The following values are all machine-learning estimates of the named functional's results, rather than calculations or measurements. Some random noise has been added.

Within the ML-predicted r2SCAN approximation, the best-site segregation energy (interface minus semiconductor interior) for the Nb3Ga/germanium (110) heterointerface hosting interstitial manganese (remark: an idealized interface) takes the value -3.7 eV.
Modelling an extra zirconium atom between lattice sites located at the SiGe (001)/a-Nb0.9Ti0.1O2.45 boundary (remark: an idealized interface; a learned potential made the glass) with ML-predicted r2SCAN, one finds that the interface segregation energy is -1.9 eV.
Modelling a single molybdenum interstitial at the buried interface of HfGe (FeB type)-covered silicon (001) (remark: an idealized interface) with ML-predicted r2SCAN, one finds that the interface segregation energy (referenced to the dopant inside the semiconductor, negative if the best interface site attracts it) is -4.1 eV.
If you need the segregation energy (final minus initial energy as the dopant leaves the semiconductor interior for the best interface site) for substitutional phosphorus placed at the a-Al2Ti2O7-on-silicon (001) interface (remark: an idealized interface; a learned potential made the glass), ML-predicted r2SCAN gives -0.67 eV.
Method: ML-predicted r2SCAN; property: segregation energy (dopant energy at the best interface site minus that inside the semiconductor); structure: antimony at a site normally held by Si at the junction of a-HfO2 and silicon (001) (remark: an idealized interface; a learned potential made the glass); value: -0.22 eV.
Method: ML-predicted r2SCAN; property: interface segregation energy; structure: tantalum at an interstitial site at the nickel monosilicide (MnP type)/germanium (110) interface (remark: an idealized interface); value: -2.9 eV.
The ML-predicted r2SCAN data give the segregation energy (energy change on moving the dopant from inside the semiconductor to its most stable interface site) for nickel at an interstitial site at the buried interface of Hf3Ge2 (U3Si2 type)-covered germanium (110) (remark: an idealized interface) as -1.79 eV.
Note on interstitial silver at the interface of ScNi2Ga on silicon (110) (remark: an idealized interface): segregation energy (final minus initial energy as the dopant leaves the semiconductor interior for the best interface site) with ML-predicted r2SCAN is about -2.0 eV.
The ML-predicted r2SCAN result for the interface segregation energy of carbon occupying one Si site at the buried interface of HfGe-covered silicon (001) (remark: an idealized interface) is -1.1 eV.
According to ML-predicted r2SCAN, the segregation energy (dopant energy at the best interface site minus that inside the semiconductor) for the Pt_i defect sitting between the Ni3Ge film and the silicon (111) surface (remark: an idealized interface) equals -1.2 eV.
The ML-predicted r2SCAN data give the segregation energy (dopant energy at the best interface site minus that inside the semiconductor) for interstitial zinc at the boundary between silicon (111) and a film of zirconium monogermanide (remark: an idealized interface) as about -1.2 eV.
The ML-predicted r2SCAN prediction for the solute segregation energy (energy with the dopant at its preferred interface site less that with it in the semiconductor) of an interface between Au2Ga and silicon (001) containing zinc at a site normally held by Si (remark: an idealized interface) is about -1.72 eV.
The ML-predicted r2SCAN prediction for the bulk-to-interface transfer energy (dopant energy at the best interface site minus that in the semiconductor) of the cobalt interstitial at the interface between vanadium digermanide (CrSi2 type) and germanium (110) (remark: an idealized interface) is about -1.8 eV.
Our ML-predicted r2SCAN estimate of the interfacial segregation energy (energy at the preferred interface site, taking the semiconductor interior as zero) for an interface between Ti3Pd5 (relaxed from COD 1522190) and silicon (110) containing boron on the Si sublattice (remark: an idealized interface) is about -0.60 eV.
For the segregation energy (minimum dopant energy over interface sites minus its energy within the semiconductor) of phosphorus on a host lattice site in the interfacial region of iridium oxide/SiGe (001) (remark: an idealized interface), ML-predicted r2SCAN yields -1.4 eV.
When an interstitial tungsten atom at the Sc3Si5/silicon (001) interface (remark: an idealized interface) is treated with ML-predicted r2SCAN, the segregation energy (energy change on moving the dopant from inside the semiconductor to its most stable interface site) is -2.3 eV.
